Surrogate-model predictions

surrogate HSE06 run on 4H-silicon carbide, defect pair of the F interstitial and the Na interstitial finished: binding energy Eb (EF at midgap, positive means attraction) = 0.86 eV
surrogate HSE06 run on beta-gallia, defect pair of a P atom occupying a Ga lattice site and the Cl interstitial (remark: shallow levels aren't counted) finished: trap depth Ec − Et (+/2+) = 1.61 eV
estimated HSE06 run on rutile stannic oxide, defect pair of a Mn atom occupying a Sn lattice site and the Cr interstitial (remark: shallow levels aren't counted) finished: trap level Et − Ev (0/+) = 2.65 eV
ML-estimated HSE06 run on α-aluminium oxide, defect pair of a Ga atom occupying an Al lattice site and an In atom occupying an Al lattice site (remark: shallow levels aren't counted) finished: trap level Et − Ev (2−/0) = 7.36 eV
ML-estimated HSE06 run on hafnon (hafnium orthosilicate), defect pair of an Al atom occupying a Hf lattice site and an As atom occupying an O lattice site finished: binding energy Eb (neutral pair from neutral constituents, positive means attraction) = 3.37 eV
ML-estimated HSE06 run on monoclinic zirconium oxide, defect pair of a Na atom occupying a Zr lattice site and an O vacancy (remark: shallow levels aren't counted) finished: trap level Et − Ev (+/2+) = 0.43 eV
ML-estimated HSE06 run on wurtzite GaN (P63mc), Y on Ga's site next to Zn on Ga's site finished: binding energy Eb (Y_{Ga}⁰ + Zn_{Ga}⁻ → (Y_{Ga}–Zn_{Ga})⁻, positive means attraction) = 0.05 eV
estimated HSE06 run on magnesia (MgO), defect pair of a Ti atom occupying a Mg lattice site and the Co interstitial (remark: shallow levels aren't counted) finished: trap level Et − Ev (2+/3+) = 2.57 eV